Estimated by a model fitted to DFT

ML-r2SCAN+rVV10 run on Ni2Si (001)/Pd5B2 (201) finished: work of separation = 3.69 J/m²
ML-r2SCAN+rVV10 run on Hf5Al3N (10-10)/MgGeAs2 (110) (remark: this method failed a lab check: work of separation) finished: work of separation = 2.17 J/m²
ML-r2SCAN+rVV10 run on Pt (111)/Fe2B (211) finished: work of separation = 4.78 J/m²
ML-r2SCAN+rVV10 run on interface between Rh (001) and rock salt-structured ScN (001) (remark: this method failed its lab check) finished: work of separation = 2.55 J/m²
ML-r2SCAN+rVV10 run on P-6m2 WN(10-10) on P-3m1 HfTe2(0001) finished: work of separation = 0.49 J/m²
ML-r2SCAN+rVV10 run on YB6 (110)/VB2 (10-12) finished: work of separation = 3.73 J/m²
ML-r2SCAN+rVV10 run on ThP (100)/TmIn3 (100) finished: work of separation = 1.51 J/m²
ML-r2SCAN+rVV10 run on Nb3Al2C (100)/HoN (100) (remark: this method failed a lab check: work of separation) finished: work of separation = 2.55 J/m²
ML-r2SCAN+rVV10 run on VTc (110)/ScAlN2 (010) [wurtzite (10-10)] (remark: this method failed a lab check: work of separation) finished: work of separation = 2.69 J/m²
ML-r2SCAN+rVV10 run on BiTi8O7 (010)/LiRhO2 (0001) (remark: this method failed a lab check: work of separation) finished: work of separation = 0.77 J/m²
ML-r2SCAN+rVV10 run on Rh(111) on Li-ended LiAlO2(101) (γ-LiAlO2 structure) (remark: this method failed a lab check: a work of adhesion's change between two substrates) finished: work of separation = 0.8 J/m²
ML-r2SCAN+rVV10 run on CoSn (0001)/TiO2 (101) (P4_2/mnm) (remark: this method failed a lab check: work of separation) finished: work of separation = 1.53 J/m²
ML-r2SCAN+rVV10 run on BaSrTi2O6 (110) [perovskite (100)]/BaMoO4 (001) finished: work of separation = 1.15 J/m²
ML-r2SCAN+rVV10 run on CrB (010)/AuBr (001) (remark: this method failed a lab check: work of separation) finished: work of separation = 1.09 J/m²
ML-r2SCAN+rVV10 run on TaB (010)/Hf2Te (001) finished: work of separation = 2.6 J/m²
ML-r2SCAN+rVV10 run on P42/mnm TiO2(110) on C2/c Nb2O5(100) finished: work of separation = 1.02 J/m²
ML-r2SCAN+rVV10 run on Pm (0001)/MgAu (110) finished: work of separation = 2.17 J/m²
ML-r2SCAN+rVV10 run on Pm-3m YbHg(100) on Imm2 Cu2SnTe3(010) finished: work of separation = 2.11 J/m²
ML-r2SCAN+rVV10 run on P-3m1 CaCd2As2(0001) on P-3m1 AgScSe2(10-10) finished: work of separation = 0.53 J/m²
ML-r2SCAN+rVV10 run on ZnAl2Se4 (100)/Na3AgO2 (001) finished: work of separation = 0.43 J/m²
ML-r2SCAN+rVV10 run on Zn3Mo2O9 (101)/MgTe2 (100) finished: work of separation = 0.56 J/m²
ML-r2SCAN+rVV10 run on ErAs (100)/TaB2 (10-11) finished: work of separation = 1.62 J/m²
ML-r2SCAN+rVV10 run on NiSi (111)/Er (10-11) finished: work of separation = 3.76 J/m²
ML-r2SCAN+rVV10 run on Zr (10-10)/AlGaN2 (100) [wurtzite (11-20)] (remark: this method failed a lab check: work of separation) finished: work of separation = 3.1 J/m²